Estimates for ideal, clean interfaces

ML-estimated r2SCAN+rVV10 gives TiTe$_2$(0001) (P$\bar{3}$m1) grown on ZnGeP$_2$(110) (I$\bar{4}$2d) (remark: this method failed a lab check: work of separation) a work of separation of 0.3 J/m².
ML-estimated r2SCAN+rVV10 predicts that YSi$_2$(101) (I4$_1$/amd) grown on Mo$_2$GaC(0001) (P6$_3$/mmc) has a work of separation of 3.9 J/m².
ML-estimated r2SCAN+rVV10 predicts that P3121 Te(10-10) on P-3m1 MgBe2N2(0001) has a work of separation of 0.3 J/m².
ML-estimated r2SCAN+rVV10 predicts that PdCu$_3$(100) (Pm$\bar{3}$m) grown on GeSe(001) (Pnma) (remark: this method failed a lab check: work of separation) has a work of separation of 1.7 J/m².
ML-estimated r2SCAN+rVV10 predicts that LaCd(111) (Pm$\bar{3}$m) grown on Al$_5$C$_3$N(0001) (P6$_3$/mmc) (remark: this method failed a lab check: work of separation) has a work of separation of 1.2 J/m².
ML-estimated r2SCAN+rVV10 predicts that FeF$_2$(001) (P4$_2$/mnm) grown on Na$_2$O(111) (Fm$\bar{3}$m) has a work of separation of 1.4 J/m².
ML-estimated r2SCAN+rVV10 predicts that NdPt$_2$(110) (Fd$\bar{3}$m) grown on MnAs(10$\bar{1}$0) (P6$_3$/mmc) has a work of separation of 2.4 J/m².
ML-estimated r2SCAN+rVV10 gives I4/m Nb4N5(100) on P21/c CaTiSiO5(100) (remark: this method failed a lab check: work of separation) a work of separation of 1.6 J/m².
ML-estimated r2SCAN+rVV10 predicts that Ag$_2$F(10$\bar{1}$0) (P$\bar{3}$m1) grown on GdSb(100) (Fm$\bar{3}$m) has a work of separation of 1.9 J/m².
ML-estimated r2SCAN+rVV10 predicts that Fm-3m HfB12(111) on Fm-3m LuS(100) has a work of separation of 3.6 J/m².
ML-estimated r2SCAN+rVV10 gives P6/mmm TaB2(10-12) on Cmc21 K2Se3(110) (remark: this method failed a lab check: work of separation) a work of separation of 2.2 J/m².
ML-estimated r2SCAN+rVV10 predicts that Im-3m Ta(110) on I4/mcm Mo5Si3(100) has a work of separation of 4.7 J/m².
ML-estimated r2SCAN+rVV10 gives PtSe$_2$(0001) (P$\bar{3}$m1) grown on Ta$_3$B$_2$(100) (P4/mbm) a work of separation of 1.9 J/m².
ML-estimated r2SCAN+rVV10 predicts that CaTe(100) (Fm$\bar{3}$m) grown on BeO(11$\bar{2}$0) (P6$_3$mc) has a work of separation of 0.4 J/m².
ML-estimated r2SCAN+rVV10 predicts that Al(100) (Fm$\bar{3}$m) grown on AuSn(10$\bar{1}$0) (P6$_3$/mmc) has a work of separation of 1.4 J/m².
ML-estimated r2SCAN+rVV10 gives Pnma SrNbO3(100) on Cmcm YSi(111) a work of separation of 1.7 J/m².